Estimates for ideal, clean interfaces

{"compound": "hexagonal Co (0001) on a Li₂CN₂ (100) substrate", "method": "estimated r2SCAN+rVV10", "remark": "this method failed a lab check: work of separation", "work of separation (WoS) [J m⁻²]": 0.62}
{"compound": "Ru (0001) on an InGaSb₂ (100) [zincblende (110)] substrate", "method": "estimated r2SCAN+rVV10", "remark": "this method failed a lab check: work of separation", "work of separation (WoS) [J m⁻²]": 2.29}